Estimates for ideal, clean interfaces

{"formula": "YMg(110) (Pm-3m) on a Mo5Ge3(101) (I4/mcm) substrate", "xc": "surrogate r²SCAN+rVV10", "work of separation [J/m²]": 2.9}
{"formula": "Cr(110)–Ta2Si(101) interface", "xc": "surrogate r²SCAN+rVV10", "remark": "this method has passed no lab check, and failed one on pairs that react", "work of separation [J/m²]": 4.7}